Properties predicted by machine learning for possibly hypothetical materials (not calculations).

cubic elemental ruthenium [Im-3m], dilute Au dopant by ML-r2SCAN meta-GGA → solution enthalpy referenced to the pure solute element 1.29 eV
PbSnxTi1−xO3 (x = 0.5)/LaGaxIn1−xO3 (x = 0.5) heterojunction on KNb0.5Sb0.5O3(001) by an ML model of a dielectric-dependent hybrid + spin-orbit coupling (remark: this method failed a lab check) → valence band step from LaGa0.5In0.5O3 to PbSn0.5Ti0.5O3 0.89 eV
a-Ta–Ga–O (27.5 at.% Ta, 1.4 at.% Ga and 71 at.% O) by ML-r²SCAN+rVV10 (remark: a learned potential made the glass) → formation energy E_f -2.99 eV atom⁻¹
weberite-type Ag2NiAlF7 by ML-r²SCAN+U → hole effective mass 19.4 mₑ
orthorhombic MnNiCuGa(121) slab [P2221] by ML-r2SCAN meta-GGA → surface energy γ 1.53 J m⁻²
Cs3RbSn4F16 [P1], at 300 K by ML-r²SCAN+U → lattice contribution to thermal conductivity in the isotopically pure limit 0.47 W/(m·K)
a-B–Ba–Si–O (23 at.% B, 18.7 at.% Ba, 1.7 at.% Si and 56.6 at.% O) by ML-r2SCAN meta-GGA (remark: a learned potential made the glass) → low-frequency dielectric constant 9.9
a-Hf–Zr–O–N (19.1 at.% Hf, 17 at.% Zr, 47.3 at.% O and 16.6 at.% N) by ML-r²SCAN with HSE06's shift (remark: a learned potential made the glass; this method failed a lab check) → predicted E_Tauc 3.56 eV
monoclinic ordered Mg0.75Cd0.25O [Cm], Mg_i migration, ion charge: 2, path: the easiest by ML-HSE06 on a learned potential's paths → migration barrier Em 0.88 eV
In0.1875Ga0.8125As0.25Sb0.75/AlAs0.75P0.25 on GaP(001) by ML-HSE06 + spin-orbit coupling (remark: this method failed a lab check) → valence band step from AlAs0.75P0.25 to In0.1875Ga0.8125As0.25Sb0.75 1.78 eV
rhombohedral lithium metaantimonate [R3c] by ML-HSE06 hybrid DFT (remark: without LO-TO splitting) → highest phonon wavenumber at q = 0 (without LO–TO splitting) 810 cm^-1
monoclinic Cd2HoNbO6 [P21/c] by ML-GW (G₀W₀@r²SCAN) (remark: 4f levels left out) → predicted band gap 4.39 eV
AlO_x-inserted amorphous SiO2/HfO2 at a cation dose of 3.6×10¹⁴ cm⁻² by ML-r2SCAN meta-GGA (remark: a learned potential made the glass; this method failed a lab check; the HfO2 is largely crystalline) → Vt shift 0.200 V
KCuHfSe3 [Pnma], (011) surface by ML-r2SCAN meta-GGA → ionisation energy 4.04 eV
Ag4ClF3 [Pmmn] by ML-r2SCAN meta-GGA → bulk modulus B 56 GPa
Pd(110)/ML MoSe2 by ML-r²SCAN+rVV10 → unrelaxed work of separation W_sep 1.47 J m⁻²